Estimates for ideal, clean interfaces

| formula | method | remark | work of separation [J m-2] |
|---|---|---|---|
| rhombohedral Ti2O3(01-12) on top of cubic SrHg(111) | ML-estimated r²SCAN+rVV10 | - | 1.12 |
| B2 TiTc(111) on top of trigonal BaMg2Bi2(0001) | ML-estimated r²SCAN+rVV10 | this method failed a lab check: work of separation | 2.38 |
| P21/c Co2Al9(001) on Fm-3m SrS(100) | ML-estimated r²SCAN+rVV10 | this method failed a lab check: work of separation | 0.98 |
| Fm-3m Co2FeAl(111) on Pnma SnS(100) | ML-estimated r²SCAN+rVV10 | this method failed a lab check: work of separation | 1.8 |
| cubic LuNiSb(110) on top of TiO2(110) (P4_2/mnm) | ML-estimated r²SCAN+rVV10 | - | 1.74 |
| Fm-3m Mg2Si(110) on P63mc ZnO(10-10) | ML-estimated r²SCAN+rVV10 | - | 1.52 |
| interface between Ca(001) and calcium hexaboride-structured LaB6(111) | ML-estimated r²SCAN+rVV10 | this method has passed no lab check, and failed one on pairs that react | 1.43 |
| L12 Ni3Si(110) on top of C40 TaGe2(0001) | ML-estimated r²SCAN+rVV10 | - | 4.25 |
| interface between Al(111) and zircon-structured ZrSiO4(100) | ML-estimated r²SCAN+rVV10 | this method failed a lab check: a work of adhesion's change between two substrates | 0.88 |
| orthorhombic CaTiO3(100) on top of tetragonal Si3Ge(112) [diamond structure (110)] | ML-estimated r²SCAN+rVV10 | - | 1.92 |
| P63/mmc Tc(0001) on I4/m Zr5Te4(110) | ML-estimated r²SCAN+rVV10 | - | 2.18 |
| cubic TiN(100) on top of cubic SrZrO3(100) | ML-estimated r²SCAN+rVV10 | this method failed a lab check: work of separation | 2.24 |
| monoclinic CuAl(001) on top of cubic Ir(111) | ML-estimated r²SCAN+rVV10 | - | 4.44 |
| hexagonal Tc(10-11) on top of tetragonal MoO2(101) | ML-estimated r²SCAN+rVV10 | - | 3.36 |
| I41/amd HfSiO4(100) on P42/mnm GeO2(100) | ML-estimated r²SCAN+rVV10 | - | 0.33 |
| cubic YNiBi(110) on top of monoclinic BaBiO3(010) | ML-estimated r²SCAN+rVV10 | - | 2.89 |
| cubic V3Si(100) on top of tetragonal Hf2Si(001) | ML-estimated r²SCAN+rVV10 | - | 4.41 |
| β-Mo2N(100) on top of rhombohedral RbTmS2(10-14) | ML-estimated r²SCAN+rVV10 | this method failed a lab check: work of separation | 1.34 |
| β′-NbRu(110) on top of tetragonal W5Si3(101) | ML-estimated r²SCAN+rVV10 | - | 4.67 |
| cubic VN(100) on top of cubic SrTl(100) | ML-estimated r²SCAN+rVV10 | - | 1.36 |
| cubic AuZn(110) on top of orthorhombic LaYO3(001) | ML-estimated r²SCAN+rVV10 | this method failed a lab check: work of separation | 1.33 |
| R-3m NaYS2(10-14) on P42/nmc HfO2(001) | ML-estimated r²SCAN+rVV10 | - | 0.74 |
| cubic PrB6(111) on top of orthorhombic Cu3Ge(100) | ML-estimated r²SCAN+rVV10 | - | 1.78 |
| Fm-3m K2S(110) on I41/amd TiO2(101) | ML-estimated r²SCAN+rVV10 | - | 0.75 |
| P6322 Ni3N(11-21) on Fm-3m PaN(111) | ML-estimated r²SCAN+rVV10 | - | 5.74 |
| hexagonal Ti(10-10) on top of wurtz-stannite Cu2MgSiS4(010) | ML-estimated r²SCAN+rVV10 | this method failed a lab check: work of separation | 2.4 |
| A15 Nb3Te(100) on top of cubic LuMg(100) | ML-estimated r²SCAN+rVV10 | - | 3.22 |
| cubic NiMnSb(111) on top of α-Pt2Si(112) | ML-estimated r²SCAN+rVV10 | - | 3.31 |
| P63/mcm Hf5Si3(10-10) on P-3m1 La2O2Se(01-11) | ML-estimated r²SCAN+rVV10 | this method failed a lab check: work of separation | 1.76 |
| interface between Ag(111) and MnP-structured PtSi(210) | ML-estimated r²SCAN+rVV10 | this method has passed no lab check, and failed one on pairs that react | 1.96 |
| Pnma Ru2Si(001) on P63/mmc La(0001) | ML-estimated r²SCAN+rVV10 | - | 3.49 |
| Pm-3m FeCo(110) on Fd-3m YPt2(110) | ML-estimated r²SCAN+rVV10 | - | 3.38 |